# Estimates from a network trained on simulations for possibly hypothetical materials (not calculations)

1. triclinic LaBa2K5Se3S3 [P-1]: ML-r2SCAN vibrational free energy at 1000 K -472 meV/atom